Neural-network predictions:

Q: What does ML-r²SCAN with HSE06 band edges give for the Zr₆FeAl₂/ZnO(0001) interface (remark: this method failed a lab check)?
A: The electron barrier is -0.45 eV.

Q: What does ML-r²SCAN with HSE06 band edges give for PtAl2 on AlGaN2(10-10) (remark: this method failed a lab check)?
A: The electron barrier is 1.92 eV.

Q: What does ML-r²SCAN with HSE06 band edges give for the MoIr₃/BeTe(110) interface (remark: this method failed a lab check)?
A: The electron barrier is 1.70 eV.

Task: estimate the ML-r²SCAN with HSE06 band edges result for the Er₅Si₃/Si(100) interface, with interfacial H (remark: this method failed a lab check; 4f levels left out).
Answer: electron barrier 0.18 eV

Q: What does ML-r²SCAN with HSE06 band edges give for the Ti₂Pd/SiGe(110) interface (remark: this method failed a lab check)?
A: The electron barrier is 0.55 eV.

Task: estimate the ML-r²SCAN with HSE06 band edges result for the FeGe/Si(110) interface (remark: this method failed a lab check).
Answer: electron barrier 0.45 eV

Task: estimate the ML-r²SCAN with HSE06 band edges result for the YC₂/GaN(0001) interface (remark: this method failed a lab check).
Answer: electron barrier 0.54 eV

Task: estimate the ML-r²SCAN with HSE06 band edges result for the Ta₃B₄/Si(111) interface (remark: this method failed a lab check).
Answer: electron barrier 0.55 eV

Task: estimate the ML-r²SCAN with HSE06 band edges result for the Ir₂Si/ZnO(000-1) interface (remark: this method failed a lab check).
Answer: electron barrier 0.11 eV

Q: What does ML-r²SCAN with HSE06 band edges give for the YIn/ZnO(0001) interface (remark: this method failed a lab check)?
A: The electron barrier is -0.37 eV.

Q: What does ML-r²SCAN with HSE06 band edges give for the RhPb₂/InGaP₂(001) interface (remark: this method failed a lab check)?
A: The electron barrier is 0.97 eV.

Q: What does ML-r²SCAN with HSE06 band edges give for Ag3In on c-BN(001) (remark: this method failed a lab check)?
A: The electron barrier is 3.17 eV.

Task: estimate the ML-r²SCAN with HSE06 band edges result for the ScGa₃/AlGaAs₂(001) interface (remark: this method failed a lab check).
Answer: electron barrier 0.66 eV

Q: What does ML-r²SCAN with HSE06 band edges give for the IrGa/AlGaAs₂(110) interface (remark: this method failed a lab check)?
A: The electron barrier is 0.90 eV.

Q: What does ML-r²SCAN with HSE06 band edges give for the MoIr/GaN(0001) interface (remark: this method failed a lab check)?
A: The electron barrier is 1.56 eV.

Q: What does ML-r²SCAN with HSE06 band edges give for the NbRh/ZnO(000-1) interface (remark: this method failed a lab check)?
A: The electron barrier is 0.03 eV.

Task: estimate the ML-r²SCAN with HSE06 band edges result for the TiAl₂/α-Ga₂O₃(0001) interface (remark: this method failed a lab check).
Answer: electron barrier -0.04 eV

Q: What does ML-r²SCAN with HSE06 band edges give for the PdSn/In₂AsP(110) interface (remark: this method failed a lab check)?
A: The electron barrier is 0.02 eV.

Task: estimate the ML-r²SCAN with HSE06 band edges result for Y3Si5 on AlN(000-1) (remark: this method failed a lab check).
Answer: electron barrier 2.04 eV

Q: What does ML-r²SCAN with HSE06 band edges give for the AuSn/Ga₂AsP(110) interface (remark: this method failed a lab check)?
A: The electron barrier is 1.25 eV.

Task: estimate the ML-r²SCAN with HSE06 band edges result for the Er₂Pt/GaN(10-10) interface (remark: this method failed a lab check; 4f levels left out).
Answer: electron barrier 0.87 eV

Task: estimate the ML-r²SCAN with HSE06 band edges result for the NiAl/SiGe(110) interface (remark: this method failed a lab check).
Answer: electron barrier 0.63 eV

Q: What does ML-r²SCAN with HSE06 band edges give for the Ti₂Ga/Si(111) interface, with interfacial Mg (remark: this method failed a lab check)?
A: The electron barrier is 0.31 eV.

Task: estimate the ML-r²SCAN with HSE06 band edges result for the YGa/AlGaAs₂(001) interface (remark: this method failed a lab check).
Answer: electron barrier 0.60 eV

Task: estimate the ML-r²SCAN with HSE06 band edges result for ScB12 on Si(111) (remark: this method failed a lab check).
Answer: electron barrier 0.42 eV

Q: What does ML-r²SCAN with HSE06 band edges give for the CaSi/AlN(10-10) interface (remark: this method failed a lab check)?
A: The electron barrier is 2.22 eV.

Task: estimate the ML-r²SCAN with HSE06 band edges result for the Cu₂As/InGaP₂(001) interface (remark: this method failed a lab check).
Answer: electron barrier 0.92 eV

Task: estimate the ML-r²SCAN with HSE06 band edges result for the Cu₂As/InAlP₂(110) interface (remark: this method failed a lab check).
Answer: electron barrier 1.19 eV

Task: estimate the ML-r²SCAN with HSE06 band edges result for the PtSi/c-BN(001) interface (remark: this method failed a lab check).
Answer: electron barrier 3.06 eV

Task: estimate the ML-r²SCAN with HSE06 band edges result for W on Ge(111) (remark: this method failed a lab check).
Answer: electron barrier 0.61 eV

Task: estimate the ML-r²SCAN with HSE06 band edges result for the YS/SiGe(110) interface (remark: this method failed a lab check).
Answer: electron barrier 0.98 eV

Task: estimate the ML-r²SCAN with HSE06 band edges result for the MgAg/c-BN(001) interface (remark: this method failed a lab check).
Answer: electron barrier 2.89 eV